Surrogate-model predictions

[ML-hybrid DFT (HSE06)] Si2N2O (Cmc21), Si on O's site next to interstitial vanadium (V, which isn't a vacancy): association energy (positive if bound) for Fermi level at the valence band maximum = -0.2 eV
[surrogate hybrid DFT (HSE06)] MgO (magnesium oxide) (Fm-3m, No. 225), Cl at an interstitial site complexed with an O vacancy: association energy (positive if bound) for (V_O-Clᵢ) (q = +1) from V_O (q = +1) + Clᵢ (q = 0) = 2.09 eV
[ML-predicted hybrid DFT (HSE06)] alpha-quartz SiO2 (P3221), Be on Si's site next to interstitial Na: association energy (positive if bound) for neutral defects = 7.16 eV
[estimated hybrid DFT (HSE06)] monoclinic ZrO2 (P21/c), Sn on Zr's site next to interstitial vanadium (V, which isn't a vacancy): association energy (positive if bound) for (Sn_Zr-vanadiumᵢ) (q = -2) from Sn_Zr (q = -2) + vanadiumᵢ (q = 0) = 0.5 eV
[surrogate hybrid DFT (HSE06)] diamond-cubic Ge (Fd-3m, No. 227), Be at an interstitial site complexed with substitutional Pt: association energy (positive if bound) for (Pt_Ge-Beᵢ) (q = -1) from Pt_Ge (q = -1) + Beᵢ (q = 0) = 1.23 eV
[surrogate hybrid DFT (HSE06)] HfO₂ (hafnium oxide) (Pca2₁, No. 29), Se on the O site complexed with Mg on the Hf site: association energy (positive if bound) for (Mg_Hf-Se_O) (q = -2) from Mg_Hf (q = -2) + Se_O (q = 0) = 0.57 eV
[ML-estimated hybrid DFT (HSE06)] beta-Ga2O3 (C2/m), Re on Ga's site next to Sc on Ga's site: association energy (positive if bound) for (Re_Ga-Sc_Ga) (q = +2) from Re_Ga (q = +2) + Sc_Ga (q = 0) = 0.05 eV
[ML-estimated hybrid DFT (HSE06)] 4H-SiC, Co at an interstitial site complexed with P on the Si site: association energy (positive if bound) for (P_Si-Coᵢ) (q = +1) from P_Si (q = +1) + Coᵢ (q = 0) = 0.2 eV